Estimates, from a fitted model

compound | ML-estimated band gap [eV]
La0.88Pr0.12Y3S6 | 2.28
PCdAlSe | 2.54
Ca$_{2}$Bi$_{2}$Se$_{3}$O$_{2}$ | 1.13
Na$_{2}$Al$_{2}$S$_{5}$ | 3.45
NaSmGeSe4 | 2.15
CsCdSbSe3 | 1.84
Cu$_{3}$GeO$_{4}$ | 1.56
Pb0.71Ba0.29S | 1.71